Properties predicted by machine learning for known or invented materials:

α-FeSi2/ZnO(0001) Schottky contact by ML-r²SCAN with HSE06 band edges (remark: this method failed a lab check) → φ_Bn -0.61 eV
melt-quenched amorphous 35.1Al2O3-37.8ZnO-27SiO2 (mol%) by ML-r²SCAN with HSE06's shift (remark: a learned potential made the glass; this method failed a lab check) → estimated optical band gap E_g from the Tauc plot 4.46 eV
intermetallic ZrFeGa5 [P4/mmm, No. 123], (112) surface by ML-r²SCAN → specific surface energy 1.17 J/m2
Pt3Os on amorphous HfO2 by ML-r²SCAN (remark: a learned potential made the glass) → rigid work of separation 1.60 J/m2
Sn [C2/m, No. 12], Mo at infinite dilution by ML-r²SCAN+rVV10 → dissolution energy from the elemental solute 2.47 eV
a-Si0.7Lu0.3O0.74N0.74/Ge7Sn insulator-semiconductor interface by ML-r²SCAN with hybrid band edges (remark: a learned potential made the glass; this method failed a lab check) → conduction band discontinuity ΔE_c (positive if higher in Si0.7Lu0.3O0.74N0.74) 3.28 eV
2L-SrAl2Te4 by ML-r²SCAN+rVV10 (remark: this method failed a lab check) → work of adhesion 0.247 J/m2
interface of β-Al0.25In0.5Ga1.25O3 with β-Lu1.25In0.25Ga0.5O3 on β-Ga2O3(001) by an ML model of a dielectric-dependent hybrid + spin-orbit coupling (remark: this method failed a lab check) → conduction band discontinuity ΔE_c (positive if higher in β-Lu1.25In0.25Ga0.5O3) 1.03 eV
Fm-3m Al(111) on R-3m CaCN2(01-12) by ML-r²SCAN+rVV10 with HSE06 band edges (remark: this method failed a lab check) → φ_Bn 1.86 eV
In0.1875Al0.625Ga0.1875As/AlAs on GaAs(001) by ML-HSE06 + spin-orbit coupling (remark: this method failed a lab check) → valence band discontinuity ΔE_v (positive if higher in In0.1875Al0.625Ga0.1875As) 0.30 eV
Ag(001) on SrF2(111) (fluorite structure) by ML-r²SCAN+rVV10 (remark: this method failed a lab check) → interfacial work of separation 0.43 J/m2
Pt4Ca2Ge3Sb [P-4m2, No. 115] by ML-r²SCAN → formation energy from the elements -0.79 eV/atom
SnC (tin carbide) [F-43m, No. 216], As_i center by an ML model of the study of a defect (r²SCAN, against HSE06's band edges) (remark: further charges may be stable) → E_f(defect) at E_F = (E_V + E_C)/2 for the most favorable chemical potentials 5.34 eV
melt-quenched amorphous Hf0.86Y0.14O0.945N0.657 by ML-r²SCAN+rVV10 (remark: a learned potential made the glass) → ΔE_form -2.90 eV/atom
S21H30CuF6Sb [R3, No. 146] by ML-r²SCAN+rVV10 → CBM effective mass 3.2 m₀
intermetallic KIr26Ni [P-3, No. 147] by ML-r²SCAN → formation energy from the elements 0.03 eV/atom
RuS2(100) with a CaPtO3(110) overlayer by ML-r²SCAN+rVV10 (remark: this method failed a lab check) → interfacial work of separation 1.90 J/m2
ZnNiSi2 (zinc nickel silicide) [C2, No. 5] by ML-r²SCAN → formation energy from the elements -0.18 eV/atom
KN3O3 [Fddd, No. 70] by ML-r²SCAN (remark: without LO-TO splitting) → highest optical phonon frequency at Γ 1657 cm-1
PtTiO4 (platinum titanium oxide) [Pnma, No. 62], Ti_Pt + Pt_Ti antisite pair, charge: 0 by ML-r²SCAN → formation energy of a close antisite pair 0.05 eV
LiF(100) with a β-W(100) overlayer by ML-r²SCAN+rVV10 with HSE06 band edges (remark: this method failed a lab check) → φ_Bn 4.98 eV
intermetallic Ca12Ag2Au [P-62m, No. 189], (0001) surface by ML-r²SCAN → specific surface energy 0.51 J/m2
Ti5Si3/ZnO(0001) Schottky contact by ML-r²SCAN → interface energy per unit area -2.02 J/m2
NaTi3Ir3AlTe [I-4m2] by ML-r²SCAN → estimated band-gap energy 0.00 eV
monolayer PtSe2 on Y(0001) by ML-r²SCAN+rVV10 with HSE06 band edges (remark: this method failed a lab check) → φ_Bn 1.22 eV
ML BiOCl/AuIn2(111) by ML-r²SCAN+rVV10 with HSE06 band edges (remark: this method failed a lab check) → φ_Bn -0.29 eV
amorphous As oxynitride with 23% N by ML-r²SCAN (remark: a learned potential made the glass) → energy of formation per atom -1.42 eV/atom
interface of Ba0.5Ca0.5Sn0.5Ti0.5O3 with PbSnO3 on Ba0.5Pb0.5TiO3(001) by an ML model of a dielectric-dependent hybrid + spin-orbit coupling (remark: this method failed a lab check) → valence band discontinuity ΔE_v (positive if higher in Ba0.5Ca0.5Sn0.5Ti0.5O3) -0.88 eV
CsTe4Se2 [P1], (011) surface by ML-r²SCAN+rVV10 → specific surface energy 0.22 J/m2
interface of AlAsSb (Sb fraction 0.125) with InP on GaAs(001) by ML-HSE06 + spin-orbit coupling (remark: this method failed a lab check) → valence band discontinuity ΔE_v (positive if higher in AlAs0.875Sb0.125) 0.06 eV
intermetallic Zr3Os [Cmcm, No. 63] by ML-GGA-PBEsol → bulk modulus K 129 GPa
Ru(10-10) with an AlB2-type YSi2(10-11) overlayer by ML-r²SCAN+rVV10 (remark: this method failed a lab check) → interfacial work of separation 4.33 J/m2